Surrogate-model predictions

| formula | space group | system | theory | remark | result |
|---|---|---|---|---|---|
| HfO2 | Pca21 | Mg on Hf's site next to W on Hf's site | surrogate HSE06 | shallow levels aren't counted | transition level below conduction band (-5/-6) 0.39 eV |
| 4H-silicon carbide | - | Si-vacancy-assisted migration of Si-site Bi, charge state +3 | ML-estimated r2SCAN | - | migration barrier 6.28 eV |